Read every value below as a machine-learned estimate of what the stated method would give, not as a calculation or measurement. Some random noise has been added.

Within ML-r²SCAN, the dopant segregation energy for substitutional As at the interface of Ge(001) with an overlayer of CuZn (remark: an idealized interface) comes to about -1.09 eV.
The ML-r²SCAN value of the dopant segregation energy (best interface site relative to the semiconductor interior, negative if the interface is preferred) for an interface between Nb₃Ge (A15) and Si(001) containing a substitutional Mg atom (remark: an idealized interface) is -2.9 eV.
Applied to the Hf_i defect at the interface that Ge(001) forms with amorphous HfO₂ (remark: an idealized interface; a learned potential made the glass), ML-r²SCAN gives the bulk-to-interface transfer energy (dopant energy at the best interface site minus that in the semiconductor) as -7.2 eV.
Estimated segregation energy (energy change on moving the dopant from inside the semiconductor to its most stable interface site) for Mg at a site normally held by Ge at the plane of contact between Cu and Ge(110) (remark: an idealized interface) (ML-r²SCAN): -1.20 eV.
For an interstitial W atom at the boundary between Ge(111) and a film of TaGe₂ (CrSi2 type) (remark: an idealized interface), the segregation energy per dopant atom at the ML-r²SCAN level of theory is -4.26 eV.
We consider an interface between TiPdGe and Si(001) containing substitutional C on the Si site (remark: an idealized interface), for which the ML-r²SCAN best-site segregation energy is -0.73 eV.
In this work, the segregation energy (minimum dopant energy over interface sites minus its energy within the semiconductor) for a single Zr interstitial at the interface of Mo₃Ge on Si(001) (remark: an idealized interface) at the ML-r²SCAN level is -3.32 eV.
According to ML-r²SCAN, the segregation energy for Sn at a site normally held by Si at the junction of Pd₅In₃ (relaxed from COD 1539292) and Si(111) (remark: an idealized interface) equals about -1.0 eV.
For substitutional Bi at the plane of contact between ZrSi and Si(110) (remark: an idealized interface), the segregation energy (best interface site versus semiconductor bulk, negative values favour pile-up) at the ML-r²SCAN level of theory is -0.5 eV.
The ML-r²SCAN data give the dopant segregation energy (positive if the dopant prefers the semiconductor interior to every interface site) for Ta at an interstitial site at the junction of Li and SiGe(110) (remark: an idealized interface) as -0.6 eV.
The table lists the ML-r²SCAN segregation energy (dopant energy at the best interface site minus that inside the semiconductor) for Ge on the Si sublattice where W₅Si₃ (W5Si3 type) meets Si(111) (remark: an idealized interface) as about -0.2 eV.
ML-r²SCAN interfacial segregation energy for amorphous Al₀.₆Si₀.₄O₁.₇ on Si(001) with an extra Cl atom between lattice sites at the interface (remark: an idealized interface; a learned potential made the glass): -2.2 eV.
Question: For P substituting for Si in the interfacial region of Hf₄CuSi₄/SiGe(110) (remark: an idealized interface), what is the segregation energy (energy change on moving the dopant from inside the semiconductor to its most stable interface site) in ML-r²SCAN? Answer: -1.65 eV.
Method: ML-r²SCAN; property: interface segregation energy (referenced to the dopant inside the semiconductor, negative if the best interface site attracts it); structure: the PdGe/Si(111) heterointerface hosting Be substituting for Si (remark: an idealized interface); value: about -1.8 eV.
Note that the ML-r²SCAN minimum segregation energy (interface minus semiconductor interior, at the most favourable site) for the Se-on-Si substitution at the junction of YCu₂ and Si(111) (remark: an idealized interface) is -2.5 eV.
The table lists the ML-r²SCAN segregation energy (dopant energy at the best interface site minus that inside the semiconductor) for an extra Mn atom between lattice sites at the interface of Si(001) with an overlayer of YGa₂ (remark: an idealized interface) as -2.1 eV.
[ML-r²SCAN] The interface segregation energy (referenced to the dopant inside the semiconductor, negative if the best interface site attracts it) for Sb on a host lattice site at the plane of contact between YSb and Si(111) (remark: an idealized interface) is -2.58 eV.
The ML-r²SCAN value of the dopant segregation energy (positive if the dopant prefers the semiconductor interior to every interface site) for Sb occupying one Ge site sitting between the ZrGe₂ film and the Ge(001) surface (remark: an idealized interface) is -1.6 eV.
